# Output of a DFT surrogate

formula; space group; case; functional; result
Ba₂CuTeO₅; Cmc2₁; -; ML-r2SCAN+rVV10; m_h* (∥ c) 2.9 mₑ
Zn₃O₂(PuO₄); Cmc2₁; -; ML-r2SCAN shifted to the HSE06 gap; refractive index for 589 nm light polarised parallel to the c-axis 2.2
Hf₂RhSn₃; Cm; -; ML-r²SCAN; highest plasma frequency ω_p in any direction 3.1 eV
Cs2VBr5Cl; Fmm2; -; ML-r2SCAN+rVV10; m_h* (∥ c) 3 mₑ
Nd₂TeS₂; P-3m1; for T = 300 K; ML-r2SCAN+rVV10; median heat-carrier MFP 24 nm
Tb₂OsAs₂; P6₃/mmc; -; ML-r²SCAN; second-order elastic constant C12 94 GPa
Ba3ZrO5; I4/mcm; -; ML-r²SCAN; pressure coefficient of the band gap dE_g/dP -14 meV/GPa
LuNbO₄(110) on a SnO₂(100) substrate; -; -; ML-r2SCAN+rVV10; interface dipole potential -1.8 eV